Q: What does ML-HSE06+SOC give for the In<sub>0.375</sub>Ga<sub>0.625</sub>As<sub>0.1875</sub>Sb<sub>0.8125</sub>/GaAs<sub>1−x</sub>Sb<sub>x</sub> (x = 0.75) interface, strained to InP (001) (remark: this method failed a lab check)?
A: The hole barrier from the first layer into the second is 0.20 eV.